Estimates from a network trained on simulations for possibly hypothetical materials (not first-principles results):

With ML-r²SCAN, we obtain for rhombohedral Sc4CuAg2Zn in R-3m an estimated energy band gap of 0.00 eV.

Calculations on orthorhombic Ti2SiN4 in Pmma with ML-r²SCAN yield an estimated energy band gap of 0.00 eV.